In2O3(110) (bixbyite type) with a La(001) overlayer was studied in ML-r2SCAN+rVV10 with HSE06 band edges, where its ΦBn equals -0.61 eV. Within ML-r2SCAN+rVV10, Rb2SrPbSb2 in #2 is found to have an effective mass of electrons of 0.53 m₀. Within ML-DFT-r2SCAN, a-(La2O3)0.449(SiO2)0.551 (remark: a learned potential made the glass) is found to have an estimated bandgap with tail states of 4.40 eV. ordered Sb2Te0.5Se2.5 in #11 (300 K) was studied in ML-r2SCAN+rVV10, where its isotopically pure κph equals 0.87 W/mK. Within ML-r2SCAN with HSE06's shift, amorphous Hf72Ti16La12 oxide (remark: a learned potential made the glass; this method failed a lab check) is found to have an estimated E_Tauc of 4.43 eV. Within ML-DFT-HSE06, ZrNiB2H2 in #83 is found to have an estimated band gap of 0.00 eV. MgAlON in #29 was studied in ML-DFT-r2SCAN, where its clamped-ion dielectric permittivity ε(∞) equals 3.49. the junction between In0.25Al0.0625Ga0.6875Sb and InAs on InP(110) was studied in ML-HSE06+SOC (remark: this method failed a lab check), where its conduction-band offset (InAs minus In0.25Al0.0625Ga0.6875Sb) equals -0.67 eV. A hydrogen interstitial in In3AsSe6 in #2 (under the most favorable growth conditions for the defect) was studied in ML-r2SCAN+rVV10 with HSE06 band edges (remark: further charges may be stable), where its formation energy with the Fermi level at midgap equals 1.04 eV. Sr2SiSnSe6 in P-1 was studied in ML-DFT-HSE06, where its estimated band gap equals 1.66 eV. a-Sb35Te37Se28 was studied in ML-DFT-r2SCAN (remark: a learned potential made the glass), where its static dielectric constant equals 39.9. Within ML-r2SCAN with HSE06 band edges, an ErH2 contact to β-Ga2O3(001) (remark: this method failed a lab check; 4f levels left out) is found to have a ΦBn of -0.14 eV. a (1 0 0)-oriented Zr3CaCl surface in #63 was studied in ML-DFT-r2SCAN, where its work function equals 3.00 eV. amorphous 30.3Ta$_2$O$_5$–36.6SiO$_2$–22.5ZrO$_2$–10.6B$_2$O$_3$ (mol%) was studied in ML-DFT-r2SCAN (remark: a learned potential made the glass), where its static dielectric constant equals 11.1. Ag3Cr on amorphous ZrO2 was studied in ML-DFT-r2SCAN (remark: a learned potential made the glass), where its work per unit area to separate the interface without relaxation equals 0.98 J/m^2. Within ML-DFT-r2SCAN, Zr8Co3Pd in #21 is found to have a formation energy per atom of -0.20 eV atom⁻¹. Within ML-DFT-r2SCAN, a-Y0.47Ta0.39Sc0.14O1.351N0.359 (remark: a learned potential made the glass) is found to have an estimated bandgap with tail states of 3.15 eV. Within ML-DFT-r2SCAN, Sr3PtAl in #14 is found to have a plasma frequency of 1.88 eV. Within ML-r2SCAN+U, the (210) surface of LiMnCrF6 in F-43m (from the bulk band edges) is found to have an IP of 6.93 eV. Within ML-r2SCAN with HSE06 band edges, lithium incorporated on the strontium sublattice in Sr2BiV3O11 in #2 (under the most favorable growth conditions for the defect) (remark: further charges may be stable) is found to have a formation energy with the Fermi level at midgap of 0.77 eV. a (1 1 0)-oriented Rb2LiTaO4 surface in #20 was studied in ML-DFT-r2SCAN, where its IP equals 4.91 eV. Within an ML model of a dielectric-dependent hybrid+SOC, the junction between SrSn0.75Ge0.25O3 and BaTiO3 on KTaO3(001) (remark: this method failed a lab check) is found to have a valence-band offset (SrSn0.75Ge0.25O3 minus BaTiO3) of -0.77 eV. Within ML-r2SCAN+rVV10, the (011) surface of RbBiMgTe3 in Cmcm is found to have an IP of 4.98 eV. a Fm-3m LuS(100)/P-3m1 ZrS2(0001) junction was studied in ML-r2SCAN+rVV10 (remark: this method failed a lab check), where its interface separation energy equals 1.48 J/m^2. Within ML-DFT-r2SCAN, KTlBa5Nb8S26 in #12 is found to have a G of 9.9 GPa. Within ML-DFT-r2SCAN, Hf24VCu3As8 in P3m1 is found to have an incompressibility of 136 GPa. Within ML-r2SCAN+rVV10, amorphous S29Se52Bi19 (remark: a learned potential made the glass) is found to have a mass density of 4.50 g/cm^3. Within ML-HSE06+SOC, the junction between Si0.5Ge0.5 and Si0.09375Ge0.8125Sn0.09375 on Si0.75Ge0.25(001) (remark: this method failed a lab check) is found to have a valence-band offset (Si0.5Ge0.5 minus Si0.09375Ge0.8125Sn0.09375) of -0.65 eV. Within ML-DFT-HSE06, C24H26CuO4 in #15 is found to have an estimated band gap of 3.42 eV. KSbO3/KNb0.75Sb0.25O3 on BaSn0.5Ge0.5O3(001) was studied in an ML model of a dielectric-dependent hybrid+SOC (remark: this method failed a lab check), where its conduction-band offset (KNb0.75Sb0.25O3 minus KSbO3) equals 1.85 eV. Within ML-DFT-HSE06, Mg2Ga2CuAgTe6 in #2 is found to have an estimated band gap of 1.53 eV. Within ML-DFT-r2SCAN, the (113) surface of LiU2Ge3Te3 in P-4m2 is found to have a surface energy of 0.65 J/m^2.